These calculated values have been blurred a little, so none is exact.

The entry for a nearest-neighbor Zn_{Al}–Ge_{Al} pair in w-aluminium nitride records the approximate HSE06 transition level below conduction band (+1/0) as 5.36 eV.
Note that the approximate HSE06 segregation energy (from the interior of InP) for the In0.5Al0.5As/InP(001) heterojunction with an interfacial Cu interstitial (1.43·10¹⁴ at./cm²) is about 0.1 eV.
The approximate HSE06 prediction for the segregation energy (from the interior of Al0.5Ga0.5As) of Be in place of Al or Ga at the interface of Al0.5Ga0.5As on GaAs(001) (1.56×10¹⁴ per cm²) is about -0.19 eV.
In approximate HSE06, the binding energy (positive if they attract) (between neutral defects) associated with a nearest-neighbor V_{Al}–N_{O} pair in theta-aluminium oxide (remark: N_O–v_Al can rearrange into a lower defect) is about 2.99 eV.
Property: unrelaxed work of separation; system: TiSe2/ZrSe2 monolayer; approximate r2SCAN+rVV10 value: about 0.12 J/m².
Evaluating the segregation energy (from the interior of GaAs) for Sb in place of As at the interface of In0.25Ga0.75As on GaAs(001) (1.56×10¹⁴ per cm²) with approximate HSE06 gives -0.02 eV.
The entry for F on S's site next to a vacancy of S in 2H-MoS2 (P63/mmc) (remark: F_S–v_S(+1) has its parts in two layers) records the approximate r2SCAN lowest energy found relative to the nearest pair (charge +1, 4.44 Å apart) as 0.21 eV.
The approximate r2SCAN prediction for the transition level above valence band (0/-1) of a nearest-neighbor V_{O}–Al_{Si} pair in hafnium(IV) silicate (HfSiO4) (I4_1/amd, #141) is 3.48 eV.
